Estimates, from a fitted model

Columns: ML-estimated Debye temperature θ_D [K]; ML-estimated volume per atom V₀ [Å³]; ML-estimated Hill shear modulus [gigapascals]
TlPAgSe3: 140 25.6 10.5
HfTiWC3: 610 10.99 202
BaNi2Al9: 430 18.22 50.0
CrV4S8: 400 16.63 47.6
Pd0.99Ni0.01: 280 14.84 46.7
FeBi3: 140 26.1 19.1
YSbAs: 260 24.5 36.7
ZnGe: 310 18.66 36.1